{"formula": "iron gallium germanide Fe8GaGe", "sg": "P4/m", "case": "(100) face", "xc": "ML-RPBE", "RPBE-calculated hydrogen adsorption energy ΔE_H* [eV]": -0.55}